A neutral Al vacancy in La2AlWN5 (P21/c) (Al-rich) was studied in ML-r2SCAN, where its formation enthalpy equals 7.0 eV. A neutral missing oxygen atom in RbAl(SeO4)2 (P-3m1) (O-rich growth conditions) was studied in ML-r2SCAN, where its formation enthalpy equals 1.3 eV. A neutral missing cobalt atom in Sc3Co7Zn2 (R3) (Co-rich growth conditions) was studied in ML-r2SCAN, where its formation enthalpy equals 1.2 eV. Within ML-r2SCAN, a neutral missing nitrogen atom in Be4ThN4 (I422) (N-rich growth conditions) is found to have a formation enthalpy of 4.1 eV. A neutral missing oxygen atom in GaNiSi2O6 (C2/c) (O-rich growth conditions) was studied in ML-r2SCAN+U, where its formation enthalpy equals 4.9 eV. Within ML-r2SCAN+U, a neutral O vacancy in Sr2Ca2MnY3O12 (Pm) (O-rich) is found to have a formation enthalpy of 0.5 eV. Within ML-r2SCAN, a neutral missing copper atom in Li2Cu2NpSe4 (C2/m) (Cu-rich growth conditions) is found to have a formation enthalpy of 0.5 eV. Within ML-r2SCAN, a neutral missing sulfur atom in In2SeS4 (I4/m) (S-rich growth conditions) is found to have a formation enthalpy of 1.6 eV.